Machine-learning estimates, not calculations

Compound  Functional  Remark  Work of separation [J/m²]
W (110)/Ni2Si (100) interface  estimated r²SCAN+rVV10  this method has passed no lab check, and failed one on pairs that react  4.39
orthorhombic NiGe (101)/wurtz-stannite Cu2CdSiSe4 (010)  estimated r²SCAN+rVV10  this method failed a lab check: work of separation  1.2